ML-r2SCAN meta-GGA predicts that AgAl3Sb2Se2 (space group No. 115) has a formation energy of -0.46 eV/atom.
ML-r2SCAN meta-GGA predicts that Tl3TeS2 (space group No. 167) has an incompressibility of 33.3 GPa.
ML-r2SCAN with HSE06 band edges predicts that the AlP(110)–Hf3Rh5 interface (remark: this method failed a lab check) has a ΦBn of 0.70 eV.
ML-r2SCAN+rVV10 with HSE06 band edges gives P-3m1 Ge2Sb2Te5(0001) on I4/mmm Na2HgO2(110) a valence-band edge of Ge2Sb2Te5 above that of Na2HgO2 of 1.35 eV.
ML-r2SCAN meta-GGA predicts that the cesium yttrium tin telluride CsYSnTe3 (space group No. 11) has a mh* of 0.85 m_0.
ML-r2SCAN+rVV10 gives CuAu(101) on top of TiSi-terminated Ti5Si3(10−11) (remark: this method failed a lab check) an interface separation energy of 2.99 J/m2.
ML-r2SCAN+rVV10 predicts that the lithium zinc sulfide Li6ZnS4 (space group No. 186) has a mh* of 1.41 m_0.
ML-r2SCAN with HSE06's shift gives Al31.2Si9.3O47.6N11.9 glass (remark: a learned potential made the glass; this method failed a lab check) a predicted Eg (Tauc) of 5.23 eV.
ML-r2SCAN and HSE06 predicts that Hf3Te2O12 (space group No. 230) has a static dielectric constant of 13.3.
ML-r2SCAN+rVV10 with HSE06 band edges predicts that Pnma YScO3(100) on Fd-3m Ge(110) has a valence-band edge of YScO3 above that of Ge of -3.82 eV.
ML-r2SCAN with HSE06 band edges predicts that a W interstitial (W_i) in lanthanum tungsten oxide La2WO6 (space group No. 81) (remark: further charges may be stable) has a charge-state transition level (-1/0) referenced to the VBM of 4.08 eV.
ML-r2SCAN meta-GGA gives ITZO glass (In:Zn:Sn = 69:20:11) (remark: a learned potential made the glass) a static dielectric constant of 15.7.